Machine-learning estimates, not calculations

We ran ML-estimated r2SCAN+rVV10 on the NbPd₃ (001) (I4/mmm)/LiF (100) (Fm3̄m) interface (remark: this method failed a lab check: work of separation) and found that its ideal work of separation is 0.86 J m-2.
We ran ML-estimated r2SCAN+rVV10 on P-6m2 ZrTe(10-10) on P63/mmc Hf(0001) and found that its ideal work of separation is 2.32 J m-2.
When Pnma CaZrO3(100) on P-43m Cu3TaSe4(110) is calculated with ML-estimated r2SCAN+rVV10, the ideal work of separation is 0.94 J m-2.
We ran ML-estimated r2SCAN+rVV10 on the VN (100) (Fm3̄m)/Zr₃AlN (001) (Cmcm) interface and found that its ideal work of separation is 2.93 J m-2.
We ran ML-estimated r2SCAN+rVV10 on the TbMg (100) (Pm3̄m)/Nb₃Pt (100) (Pm3̄n) interface and found that its ideal work of separation is 3.45 J m-2.
When the MoO₂ (010) (P2₁/c)/Ag (111) (Fm3̄m) interface is calculated with ML-estimated r2SCAN+rVV10, the ideal work of separation is 0.8 J m-2.
We ran ML-estimated r2SCAN+rVV10 on the TiAlN₂ (001) (P4/mmm) [rock salt (100)]/PdSe₂ (001) (Pbca) interface (remark: this method failed a lab check: work of separation) and found that its ideal work of separation is 1.68 J m-2.
When TiAl (101) bonded to TiSi (001) (FeB type) is calculated with ML-estimated r2SCAN+rVV10 (remark: this method has passed no lab check, and failed one on pairs that react), the ideal work of separation is 3.05 J m-2.